Surrogate-model predictions

HfO$_{2}$ (space group Pca2$_{1}$), Cu–F defect pair (Cu$_{i}$–F$_{i}$)
functional: ML-predicted HSE
binding energy (positive if they attract) (between neutral defects): 4.39 eV